Rough figures, taken from calculations and perturbed at random.

Turning to the Ta–C complex (TaHf–CO) in HZO (Pc, atomically ordered alloy) (remark: some electrons of C_O–Ta_Hf(-5) may be the host's own), the approximate HSE06 metastable (4-/5-) charge transition level above the VBM amounts to about 5.4 eV.
The W_ad (unrelaxed) obtained with approximate r2SCAN+rVV10 for the ML PdSe2/Au (111) interface is 0.5 J/m^2.
Density functional theory with approximate HSE06 puts the pair binding energy for neutral pair from neutral constituents (> 0 is attractive) for the H–Be complex (H_{i}–Be_{Ga}) in β-gallium oxide at about 4.08 eV.
According to approximate HSE06, the metastable (-/2-) charge transition level below the CBM for the Ba–Ba complex (BaHf–BaHf) in baddeleyite-type hafnium oxide (remark: Ba_Hf–Ba_Hf(-2) has rearranged away from the named sites) equals 4.05 eV.
